Estimates, from a fitted model

Table. ML-estimated bulk modulus K [gigapascals].
Cu2HfO4 = 145
FGe = 18.2
F7TeTl3Zn = 36.2
Cl5Sn = 7.7
CuLi2O3 = 78
As0.8N0.2 = 37.0
C3Ta2 = 314
Fd-3m KSrMg2F7 = 67